Surrogate-model predictions

Formula	Method	Ideal work of separation (W$_{sep}$) [J/m²]
Cmce KO(110) on Pnnm InS(100)	surrogate r2SCAN+rVV10	0.61